Predictions of a model fitted to DFT

melt-quenched amorphous 27.5Al2O3–25.2Y2O3–47.3SiO2 (mol%) by an ML model of a learned potential -> mass density 3.54 g/cc
amorphous Sb24Ge12As11Te46Se7 by an ML model of a learned potential -> mass density 5.61 g/cc
melt-quenched amorphous Si0.64Mg0.36O0.837N0.535 by an ML model of a learned potential -> mass density 2.76 g/cc
amorphous Si79Sr15Ti6 oxynitride with 24% N by an ML model of a learned potential -> mass density 2.87 g/cc
melt-quenched amorphous 56La2O3–23Y2O3–12Sc2O3–9Al2O3 (mol%) by an ML model of a learned potential -> mass density 5.31 g/cc
melt-quenched amorphous Si0.62Y0.29Ti0.09O1.172N0.456 by an ML model of a learned potential -> mass density 3.51 g/cc
amorphous Sb15As11Se74 by an ML model of a learned potential -> mass density 4.64 g/cc
amorphous Si57La22Sr13Al8 oxide by an ML model of a learned potential -> mass density 3.60 g/cc
amorphous Al35Si34Mn22Ti9 oxynitride with 13% N by an ML model of a learned potential -> mass density 3.05 g/cc
melt-quenched amorphous 42.1La2O3–49.6SiO2–8.3Ta2O5 (mol%) by an ML model of a learned potential -> mass density 5.43 g/cc
melt-quenched amorphous Al0.57Si0.43O1.541N0.116 by an ML model of a learned potential -> mass density 2.64 g/cc
melt-quenched amorphous 70Ga2O3–30Al2O3 (mol%) by an ML model of a learned potential -> mass density 3.93 g/cc
melt-quenched amorphous Ge24Si10Se66 by an ML model of a learned potential -> mass density 3.69 g/cc
melt-quenched amorphous Ge25As15Se60 by an ML model of a learned potential -> mass density 4.12 g/cc
amorphous Si94La6 oxynitride with 22% N by an ML model of a learned potential -> mass density 2.71 g/cc
amorphous La48Al35Si17 oxide by an ML model of a learned potential -> mass density 4.67 g/cc
melt-quenched amorphous Ge23Te14S63 by an ML model of a learned potential -> mass density 2.92 g/cc
melt-quenched amorphous Si0.3Sc0.26Ta0.23Sr0.21O1.62N0.103 by an ML model of a learned potential -> mass density 4.65 g/cc
melt-quenched amorphous Ge20Sb70Te10 by an ML model of a learned potential -> mass density 5.79 g/cc
melt-quenched amorphous 64Sc2O3–36Y2O3 (mol%) by an ML model of a learned potential -> mass density 4.30 g/cc
melt-quenched amorphous Ge30Si17Se53 by an ML model of a learned potential -> mass density 3.97 g/cc
amorphous Si58La42 oxynitride with 21% N by an ML model of a learned potential -> mass density 4.44 g/cc
melt-quenched amorphous 89.5GeO2–10.5Y2O3 (mol%) by an ML model of a learned potential -> mass density 3.75 g/cc
amorphous Sr55Al23Ti19Sb3 oxide by an ML model of a learned potential -> mass density 4.05 g/cc
melt-quenched amorphous Sb30S15Se55 by an ML model of a learned potential -> mass density 4.82 g/cc
melt-quenched amorphous Ga11Te6Sb83 by an ML model of a learned potential -> mass density 5.78 g/cc
melt-quenched amorphous Ge12As19S69 by an ML model of a learned potential -> mass density 2.59 g/cc
melt-quenched amorphous As17Sb8Ga12Te63 by an ML model of a learned potential -> mass density 5.51 g/cc
amorphous Mg53Si42Ti5 oxide by an ML model of a learned potential -> mass density 2.71 g/cc
amorphous Ti67Se33 oxynitride with 10% N by an ML model of a learned potential -> mass density 4.18 g/cc
melt-quenched amorphous Sc0.61Si0.39O0.865N0.553 by an ML model of a learned potential -> mass density 3.48 g/cc
melt-quenched amorphous As47Ge12Ga41 by an ML model of a learned potential -> mass density 4.82 g/cc